# ML estimates for known or invented materials

compound & symmetry & theory & remark & result \\
\hline
Ca(111)/SrSnO$_3$(001) stack & - & ML-r²SCAN+rVV10 & this method failed a lab check & interfacial cleavage energy 3.04 J m-2 \\
Ti$_3$Au/AlGaN$_2$(0001) metal-semiconductor junction & - & ML-r²SCAN with HSE06 band edges & this method failed a lab check & E$_c$ − E$_F$ at the interface 0.76 eV \\
C$_{14}$H$_{32}$I$_4$P$_2$Se$_2$ & P$\bar{1}$, No. 2 & ML-hybrid DFT (HSE06) & - & estimated electronic band gap 2.85 eV \\
BrIn$_5$Se$_5$ & Pmn2$_1$, No. 31 & ML-hybrid DFT (HSE06) & - & estimated electronic band gap 1.30 eV \\
Ge$_6$Si$_{46}$As$_{45}$Te$_3$ glass & - & ML-r²SCAN+D3 & a learned potential made the glass & estimated band gap excluding tail states 1.57 eV \\
CaHg$_4$K$_6$Se$_4$ & P$\bar{4}$3m, No. 215 & ML-r²SCAN+rVV10 & without LO-TO splitting & top zone-centre optical mode 188 cm⁻¹ \\
I$\bar{4}$2d CuGaTe$_2$(110)/P6$_3$/mmc BN(0001) & - & ML-r²SCAN+rVV10 & this method failed a lab check & work of separation (WoS) 0.25 J m-2 \\
BaGa$_2$Se$_4$ & Cccm, No. 66 & ML-GW (G0W0 from r²SCAN) & - & estimated electronic band gap 3.45 eV \\
AcBiTe$_{14}$Y$_{14}$ & Cmcm, No. 63 & ML-r²SCAN+rVV10 & - & ΔH$_f$ -1.57 eV per atom \\
monolayer HfS2 on Ir(100) & - & ML-r²SCAN+rVV10 with HSE06 band edges & this method failed a lab check & E$_c$ − E$_F$ at the interface 0.67 eV \\
BeC$_2$N$_4$Zn & I$\bar{4}$2d, No. 122 & ML-DFT (r2SCAN) & - & modulus of elasticity in shear 32.3 GPa \\
Co$_4$IrPt$_4$ & Cmcm, No. 63 & ML-DFT (r2SCAN) & - & free-carrier plasma frequency 4.64 eV \\